Surrogate-model predictions for possibly hypothetical materials

amorphous Cu61Si21Sn18 oxide
functional: ML-r²SCAN
remark: a learned potential made the glass
ε(0): 10.8

PrPdAl (P-62c)
functional: ML-r²SCAN
remark: 4f levels left out
estimated bandgap: 0.00 eV